Learned estimates of DFT results for known or invented materials (not first-principles results).

At the ML-r²SCAN+rVV10 level, the In (101)/Ta2Si (112) interface (remark: this method failed a lab check) shows a work of interfacial separation per unit area of 2.4 J m⁻².
At the ML-r²SCAN+rVV10 level, Bi(0001) on ZrO2(210) (polar orthorhombic hafnia structure) (remark: this method failed a lab check) shows a work of interfacial separation per unit area of 0.5 J m⁻².
According to ML-r²SCAN+rVV10, Nb(110) on Mo-ended MoC(0001) (tungsten carbide structure) (remark: this method failed a lab check) has a work of interfacial separation per unit area of 5.0 J m⁻².
According to ML-r²SCAN+rVV10, the Sb (0001)/Sn-terminated CaSnO3 (010) interface (remark: this method failed a lab check) has a work of interfacial separation per unit area of 0.6 J m⁻².
According to ML-r²SCAN+rVV10, the Cu (111)/tetragonal zirconia-type ZrO2 (001) interface (remark: this method failed a lab check) has a work of interfacial separation per unit area of 0.9 J m⁻².
At the ML-r²SCAN+rVV10 level, the Rh (111)/C49-type TiSi2 (010) interface (remark: this method failed a lab check) shows a work of interfacial separation per unit area of 4.8 J m⁻².
At the ML-r²SCAN+rVV10 level, the Tl (0001)/Ca-terminated CaTiO3 (010) interface (remark: this method failed a lab check) shows a work of interfacial separation per unit area of 0.5 J m⁻².
According to ML-r²SCAN+rVV10, the Cu (111)/MgO (110) interface (remark: this method failed a lab check) has a work of interfacial separation per unit area of 1.7 J m⁻².
At the ML-r²SCAN+rVV10 level, the Ag (001)/Ta-terminated Ta2AlC (0001) interface (remark: this method failed a lab check) shows a work of interfacial separation per unit area of 3.3 J m⁻².
At the ML-r²SCAN+rVV10 level, the Mo (110)/CoSi2 (111) interface (remark: this method failed a lab check) shows a work of interfacial separation per unit area of 4.5 J m⁻².
At the ML-r²SCAN+rVV10 level, the Ta (110)/BaF2 (110) interface (remark: this method failed a lab check) shows a work of interfacial separation per unit area of 0.7 J m⁻².
According to ML-r²SCAN+rVV10, Au(111) on LiGaO2(010) (β-NaFeO2 structure) (remark: this method failed a lab check) has a work of interfacial separation per unit area of 0.9 J m⁻².
According to ML-r²SCAN+rVV10, the Pb (111)/LaInO3 (100) interface (remark: this method failed a lab check) has a work of interfacial separation per unit area of 0.7 J m⁻².
According to ML-r²SCAN+rVV10, the CuZn (110)/Hf-terminated HfB2 (0001) interface (remark: this method failed a lab check) has a work of interfacial separation per unit area of 4.0 J m⁻².
At the ML-r²SCAN+rVV10 level, the Pd (001)/diamond-type C (111) interface (remark: this method failed a lab check) shows a work of interfacial separation per unit area of 2.2 J m⁻².
According to ML-r²SCAN+rVV10, the Sr (111)/KTaO3 (110) interface (remark: this method failed a lab check) has a work of interfacial separation per unit area of 1.5 J m⁻².